## PbFCl-type LaSF (001)/orthorhombic Sc<sub>2</sub>Se<sub>3</sub> (001) interface
ML-r2SCAN+rVV10 with HSE06 band edges results
valence band offset (LaSF relative to Sc<sub>2</sub>Se<sub>3</sub>): -1.51 eV

## monoclinic As<sub>2</sub>Te<sub>3</sub> (100)/rhombohedral Cs<sub>2</sub>O (0001) interface
ML-r2SCAN+rVV10 with HSE06 band edges results
valence band offset (As<sub>2</sub>Te<sub>3</sub> relative to Cs<sub>2</sub>O): -0.09 eV

## cubic SnTe (110)/cubic SrS (100) interface, lattice match 2
ML-r2SCAN+rVV10 with HSE06 band edges results
valence band offset (SnTe relative to SrS): 1.87 eV

## Fm-3m K2O(110) on Fd-3m Si(100)
ML-r2SCAN+rVV10 with HSE06 band edges results
valence band offset (K<sub>2</sub>O relative to Si): -2.05 eV

## rhombohedral Ba<sub>3</sub>As<sub>2</sub>O<sub>8</sub> (01-12)/cubic Ca<sub>3</sub>BiN (110) interface
ML-r2SCAN+rVV10 with HSE06 band edges results
valence band offset (Ba<sub>3</sub>As<sub>2</sub>O<sub>8</sub> relative to Ca<sub>3</sub>BiN): -5.35 eV

## orthorhombic Sb<sub>2</sub>S<sub>3</sub> (101)/monoclinic Bi<sub>2</sub>In<sub>4</sub>S<sub>9</sub> (001) interface
ML-r2SCAN+rVV10 with HSE06 band edges results
valence band offset (Sb<sub>2</sub>S<sub>3</sub> relative to Bi<sub>2</sub>In<sub>4</sub>S<sub>9</sub>): 0.26 eV

## cubic InP (111)A/rhombohedral Al<sub>4</sub>C<sub>3</sub> (0001) interface
ML-r2SCAN+rVV10 with HSE06 band edges results
valence band offset (InP relative to Al<sub>4</sub>C<sub>3</sub>): 0.44 eV

## rock-salt NiO (100)/trigonal SrMg<sub>2</sub>N<sub>2</sub> (0001) interface
ML-r2SCAN+rVV10 with HSE06 band edges results
valence band offset (NiO relative to SrMg<sub>2</sub>N<sub>2</sub>): -1.07 eV

## P21/c Sr2B2O5(001) on I4/mmm Ba2ZrO4(001)
ML-r2SCAN+rVV10 with HSE06 band edges results
valence band offset (Sr<sub>2</sub>B<sub>2</sub>O<sub>5</sub> relative to Ba<sub>2</sub>ZrO<sub>4</sub>): -0.97 eV

## orthorhombic BaGeO<sub>3</sub> (001)/tetragonal MgH<sub>2</sub> (100) interface
ML-r2SCAN+rVV10 with HSE06 band edges results
valence band offset (BaGeO<sub>3</sub> relative to MgH<sub>2</sub>): -1.48 eV

## monoclinic YTaO<sub>4</sub> (001)/tetragonal Ba<sub>3</sub>SiO<sub>5</sub> (001) interface
ML-r2SCAN+rVV10 with HSE06 band edges results
valence band offset (YTaO<sub>4</sub> relative to Ba<sub>3</sub>SiO<sub>5</sub>): -2.38 eV

## Pnma YScO3(110) on I4/mcm TlInSe2(100)
ML-r2SCAN+rVV10 with HSE06 band edges results
valence band offset (YScO<sub>3</sub> relative to TlInSe<sub>2</sub>): -1.83 eV

## trigonal HfS<sub>2</sub> (0001)/rhombohedral Bi<sub>2</sub>Te<sub>2</sub>Se (0001) interface
ML-r2SCAN+rVV10 with HSE06 band edges results
valence band offset (HfS<sub>2</sub> relative to Bi<sub>2</sub>Te<sub>2</sub>Se): -1.33 eV

## tetragonal BaS<sub>3</sub> (001)/orthorhombic Sr<sub>2</sub>PdO<sub>3</sub> (001) interface
ML-r2SCAN+rVV10 with HSE06 band edges results
valence band offset (BaS<sub>3</sub> relative to Sr<sub>2</sub>PdO<sub>3</sub>): -1.28 eV

## orthorhombic PdF<sub>4</sub> (100)/orthorhombic Ta<sub>3</sub>I<sub>7</sub> (001) interface
ML-r2SCAN+rVV10 with HSE06 band edges results
valence band offset (PdF<sub>4</sub> relative to Ta<sub>3</sub>I<sub>7</sub>): -1.72 eV

## orthorhombic CaTiO<sub>3</sub> (100)/hexagonal MoTe<sub>2</sub> (0001) interface, lattice match 2
ML-r2SCAN+rVV10 with HSE06 band edges results
valence band offset (CaTiO<sub>3</sub> relative to MoTe<sub>2</sub>): -2.44 eV